These calculated values have been blurred a little, so none is exact

According to approximate r2SCAN, diffusion of the Te(As)-V(As) complex in zinc-blende AlAs (q=0) has a three-dimensional migration energy of 2.5 eV.

According to approximate HSE06, B migration by the interstitial mechanism in GaAs in F-43m (zinc-blende, charge -1) has a three-dimensional migration energy of 1.3 eV.

At the approximate r2SCAN level, Ge(i) diffusion in zinc-blende CdTe (q=+2) shows a three-dimensional migration energy of 1.61 eV.

According to approximate HSE06, N migration by the vacancy mechanism in InP in F-43m (zinc-blende, on P's site, paired with a vacancy of P, charge +1) has a three-dimensional migration energy of 2.59 eV.

According to approximate r2SCAN, As(i) diffusion in 4H-SiC (q=+1, unpaired electrons: 2) (remark: If the spin changes on the way, to 0 unpaired electrons, the barrier in HSE06 could be as low as 3.06 eV) has a migration energy in the (0 0 1) plane of 2.88 eV.

According to approximate r2SCAN, Ar(i) diffusion in ordered crystalline InGaZnO4 (q=0) has an E_mig along [0 1 0] of 0.88 eV.

At the approximate r2SCAN level, Fe(i) diffusion in anatase TiO2 (q=+3, unpaired electrons: 5) shows a three-dimensional migration energy of 0.94 eV.

At the approximate r2SCAN level, Cr(i) diffusion in bulk 2H-MoS2 (q=+1, unpaired electrons: 5) shows a migration energy in the (0 0 1) plane of 0.83 eV.

According to approximate r2SCAN, Zn(i) diffusion in β-Ga2O3 (q=+2) has an E_mig along [0 1 0] of 0.92 eV.

According to approximate r2SCAN, diffusion of the O(N)-V(N) complex in WC-type TaN has a migration energy in the (0 0 1) plane of 3.95 eV.

At the approximate r2SCAN level, N migration by the interstitial mechanism in Ge in Fd-3m (diamond-cubic, charge +1) (remark: The final single points moved r2SCAN's barrier by -0.13 eV, so it depends on the k-points, or on which electronic state a run finds) shows a three-dimensional migration energy of 0.67 eV.

At the approximate r2SCAN level, Cu migration by the interstitial mechanism in GaN in P63mc (wurtzite, charge +1) shows a migration energy in the (0 0 1) plane of 0.19 eV.

At the approximate r2SCAN level, Na(i) diffusion in ordered zinc-blende Si0.5Ge0.5 (q=+1) shows a three-dimensional migration energy of 1.79 eV.

According to approximate HSE06, Li(i) diffusion in zinc-blende GaSb (q=+1) has a three-dimensional migration energy of 0.64 eV.

At the approximate r2SCAN level, In migration by the interstitial mechanism in HfSiO4 in I41/amd (zircon-type, charge +1) shows an E_mig along [0 0 1] of 0.23 eV.

At the approximate r2SCAN level, S(i) diffusion in bixbyite In2O3 (q=+2) shows a three-dimensional migration energy of 1.71 eV.